Rough figures, taken from calculations and perturbed at random.

Result for a nearest-neighbor F(O)–Hf(La) pair in A-type La2O3, approximate r²SCAN level, lowest obtained energy ΔE_min at 5.15 Å defect spacing and charge +2, measured from the closest-pair configuration: about 0.37 eV.
Our approximate r2SCAN with hybrid band edges estimate of the conduction band offset (insulator relative to the semiconductor) for the Ho2O3/InP heterojunction (remark: a learned potential made the glass; this method failed its lab check; 4f levels left out) is about 2.21 eV.
Question: For Al incorporated on Ga or In sites at the In0.25Ga0.75As/GaAs(001) heterojunction interface (incorporated dose: 1.56x10^14 at/cm2), what is the interfacial segregation energy relative to bulk GaAs in approximate r²SCAN? Answer: about -0.04 eV.
What does approximate HSE06 with spin–orbit coupling give for the band offset CBM(second layer) − CBM(first layer) of Si/Si0.75Ge0.25 on Si0.75Ge0.25(110)? 0.19 eV.
If approximate HSE is used for a nearest-neighbor Ba(Hf)–Nb(Hf) pair in monoclinic HfO2 (remark: the host may rearrange around Ba_Hf–Nb_Hf(+2); a lower state of Ba_Hf–Nb_Hf(+2) may be missing; the host may rearrange around Ba_Hf(+1); a lower state of Ba_Hf(+1) may be missing), the resulting complex binding energy (positive = bound) for Fermi level at the host's own trapped hole's level is about 0.1 eV.
The approximate r2SCAN (VASP, relaxed, k points: 4) functional places the segregation energy ΔE_seg vs. bulk for As for Si in plane 4 (site 1, with 4 Si as neighbours) at a contact of amorphous Ti0.50Si0.50 on Si, sample 14 at -0.77 eV.
